Formula; Space group; Method; Interband contribution to ε2 at 5 eV
Y₂Ni₂Ge₄IrRh; No. 160; ML-r²SCAN; 9.1
Ca3InO; C2/c; ML-r²SCAN+rVV10; 3.89